Surrogate-model predictions

surrogate r2SCAN gives interstitial Ni diffusion in LiTaO3 (R3c) (rhombohedral, charge +1) a migration barrier of 1.05 eV.
estimated r2SCAN gives La(i) [+1] in β-Si3N4 a migration energy of 0.35 eV.
estimated r2SCAN predicts that Na_Y–V_Y pair in charge state -5 in YOF (R-3m) (rhombohedral) has a rate-limiting migration barrier of 2.67 eV.
estimated r2SCAN predicts that sulfur hopping via vacancies in Sc2O3 (Ia-3) (bixbyite, on O's site, paired with a vacancy of O, charge +2) has an energy barrier for diffusion (excluding formation) of 1.93 eV.
surrogate r2SCAN gives beryllium hopping via vacancies in TaC (Fm-3m) (rock-salt, on C's site, paired with a vacancy of C) a migration barrier of 3.74 eV.
surrogate HSE06 predicts that migration of interstitial K in Cu2O (Pn-3m) (cuprite, charge +1) has an energy barrier for diffusion (excluding formation) of 0.22 eV.
estimated r2SCAN predicts that the -1 state of Br atom at an interstitial site in CdTe (zinc-blende) has a long-range migration barrier of 0.83 eV.
surrogate HSE06 gives Lu_Ga + V_Ga complex [-3] in wurtzite GaN an energy barrier for diffusion (excluding formation) of 2.49 eV.
ML-predicted HSE06 predicts that migration of interstitial platinum in TiO2 (I41/amd) (anatase, charge 0) has a migration barrier of 1.31 eV.
estimated HSE06 gives the Bi interstitial in charge state +1 in SiGe (F-43m) (ordered zinc-blende) a migration barrier of 1.48 eV.
surrogate r2SCAN gives interstitial Sb atoms with charge +1 in MoS2 (bulk 2H) a migration barrier of 0.9 eV.
estimated r2SCAN gives Ga migration by the interstitial mechanism in AlAs (F-43m) (zinc-blende, charge +1) a diffusion barrier of 1.2 eV.
ML-estimated HSE06 predicts that the +2 state of diffusing C interstitials in Si (diamond-cubic) has a hopping barrier for long-range diffusion of 0.86 eV.
estimated HSE06 predicts that diffusing Ru interstitials in charge state +2 in Al2O3 (θ-phase) has a migration enthalpy of 1.17 eV.
ML-r2SCAN gives Pd on interstitial sites carrying total charge +1 in ZrSiO4 (I41/amd) (zircon-type) a diffusion barrier of 0.38 eV.
ML-estimated r2SCAN predicts that Be_int [+2] in zinc-blende GaP has an energy barrier for diffusion (excluding formation) of 0.68 eV.
estimated r2SCAN predicts that Ta migration by the interstitial mechanism in Ga2O3 (C2/m) (β-phase, charge +4) has an activation energy for migration of 1.55 eV.
estimated HSE06 predicts that Hf migration by the vacancy mechanism in SiC (P63mc) (4H, on Si's site, paired with a vacancy of Si, charge +4) has a migration enthalpy of 4.45 eV.
ML-estimated r2SCAN predicts that Cd migration by the vacancy mechanism in TiN (Fm-3m) (rock-salt, on N's site, paired with a vacancy of N) has a diffusion barrier of 3.54 eV.
ML-r2SCAN gives Re migration by the interstitial mechanism in SnO (P4/nmm) (tetragonal, charge +1) an activation energy for migration of 1.34 eV.
ML-estimated r2SCAN gives the interstitial Ga atom [+3] in ZnTe (F-43m) (zinc-blende) a migration barrier of 1.02 eV.
ML-r2SCAN gives I in interstitial configuration in charge state +1 in InP (zinc-blende) an activation energy for migration of 1.1 eV.
ML-r2SCAN predicts that vacancy-mediated Sr_Zn (V_Zn partner), q = -2 in ZnS (F-43m) (zinc-blende) has a long-range migration barrier of 1.88 eV.
ML-r2SCAN gives interstitial Zr diffusion in In2O3 (Ia-3) (bixbyite, charge +2) a hopping barrier for long-range diffusion of 1.85 eV.
estimated r2SCAN gives La on C moving with a neighbouring V_C in TiC (rock-salt) a migration barrier of 4.91 eV.
ML-estimated r2SCAN gives Fe on the Sn site paired with a Sn vacancy carrying total charge -3 in rutile SnO2 a rate-limiting migration barrier of 2.87 eV.
ML-estimated r²SCAN predicts that migration of the vanadium interstitial in GeO2 (germanium dioxide) (P42/mnm) (rutile, singly positive) has a migration barrier of 1.14 eV.
ML-estimated r2SCAN predicts that interstitially diffusing Ag in charge state 0 in ZrO2 (tetragonal) has an energy barrier for diffusion (excluding formation) of 1.29 eV.
ML-HSE06 predicts that Se_O bound to a nearest-neighbour O vacancy [-2] in polar orthorhombic HfO2 has a migration barrier of 3.44 eV.
estimated r2SCAN predicts that the +1 state of mobile interstitial Ga in WS2 (bulk 2H) has a migration barrier of 1.3 eV.
estimated r2SCAN gives chromium migration by the interstitial mechanism in GaAs (F-43m) (zinc-blende, charge 0) an energy barrier for diffusion (excluding formation) of 0.5 eV.
ML-r2SCAN gives Si(i)(0) in tetragonal SrTiO3 a rate-limiting migration barrier of 1.36 eV.